These calculated values have been blurred a little, so none is exact

ZrO2 (P21/c), Hf migration by the interstitial mechanism, monoclinic, charge +2
functional: approximate r²SCAN
migration energy along [1 0 0]: 2.6 eV